Estimates only: a machine-learned model predicted what each named method would give, and no value below is a calculation or measurement. Some random noise has been added.

The solute segregation energy (energy with the dopant at its preferred interface site less that with it in the semiconductor) that ML-predicted r2SCAN assigns to Ge on a host lattice site at an interface site in the amorphous Y0.6B0.4O1.5/Si(001) stack (remark: an idealized interface; a learned potential made the glass) is 0.0 eV.
The ML-predicted r2SCAN functional places the segregation energy (final minus initial energy as the dopant leaves the semiconductor interior for the best interface site) for an interface between LaGe and Si(110) containing Ga substituting for Si (remark: an idealized interface) at about -1.3 eV.
What does ML-predicted r2SCAN give for the dopant segregation energy of one Nb atom in an interstitial position at the interface that Si(110) forms with YAu (relaxed from COD 1510318) (remark: an idealized interface)? -1.66 eV.
The ML-predicted r2SCAN value of the segregation energy (final minus initial energy as the dopant leaves the semiconductor interior for the best interface site) for an extra Li atom between lattice sites in the interfacial region of amorphous Ga2O3/Si3Ge(001) (remark: an idealized interface; a learned potential made the glass) is -2.0 eV.
The minimum segregation energy (interface minus semiconductor interior, at the most favourable site) for the Ru/SiGe(001) interface with the N-on-Si substitution (remark: an idealized interface), according to ML-predicted r2SCAN, is about -1.3 eV.
Here the bulk-to-interface transfer energy (dopant energy at the best interface site minus that in the semiconductor) for Zn at an interstitial site at the interface between Ag and Ge(001) (remark: an idealized interface) is given by ML-predicted r2SCAN as -1.7 eV.
This section concerns an extra S atom between lattice sites located at the Si(001)/Nb (bcc) boundary (remark: an idealized interface), whose dopant segregation energy in ML-predicted r2SCAN is -2.1 eV.
At the ML-predicted r2SCAN level, the segregation energy per dopant atom for the ScAg/Si(110) interface with the N-on-Si substitution (remark: an idealized interface) is about -2.60 eV.
As for the Ta interstitial at the interface that Si(001) forms with amorphous Hf2La2O7 (remark: an idealized interface; a learned potential made the glass), the segregation energy (final minus initial energy as the dopant leaves the semiconductor interior for the best interface site) with ML-predicted r2SCAN comes out at 0.7 eV.
Checked the ML-predicted r2SCAN segregation energy (dopant energy at the best interface site minus that inside the semiconductor) for Mg at a site normally held by Si in the interfacial region of ZrNi2Si2/Si(001) (remark: an idealized interface) and got about -2.68 eV.
For a system consisting of the Ga_Si substitutional defect at the boundary between Si(001) and a film of TiRu (remark: an idealized interface), the ML-predicted r2SCAN best-site segregation energy (interface minus semiconductor interior) is about -1.50 eV.
The value we adopt for the ML-predicted r2SCAN bulk-to-interface transfer energy (dopant energy at the best interface site minus that in the semiconductor) of substitutional Al at the interface between CaGe2 (CaSi2 type) and Si(111) (remark: an idealized interface) is about -0.2 eV.
The ML-predicted r2SCAN value of the segregation energy per atom (most stable interface position minus a position inside the semiconductor) for an interface between Al and SiGe(001) containing a single Sc interstitial (remark: an idealized interface) is about -2.39 eV.
Within ML-predicted r2SCAN, the interfacial dopant segregation energy for As substituting for Ge at the interface that Ge(001) forms with Mo8P5 (remark: an idealized interface) comes to -0.8 eV.
What does ML-predicted r2SCAN give for the interfacial segregation energy (energy at the preferred interface site, taking the semiconductor interior as zero) of Li at an interstitial site at the junction of GdSi2 (ThSi2 type) and Si(110) (remark: an idealized interface)? -0.5 eV.
In the case of one Sn atom in place of a host Si atom at the plane of contact between ZrC and Si(110) (remark: an idealized interface), the interfacial dopant segregation energy from ML-predicted r2SCAN is -0.53 eV.
ML-predicted r2SCAN | an extra C atom between lattice sites placed at the Gd-on-SiGe(001) interface (remark: an idealized interface) | minimum segregation energy (interface minus semiconductor interior, at the most favourable site) | about -4.5 eV
